Rough figures, taken from calculations and perturbed at random

approximate HSE06 gives interstitial F next to interstitial F in diamond cubic Si (Fd-3m) a binding energy (positive if they attract) (Fermi level at the conduction band's bottom) of 0.75 eV.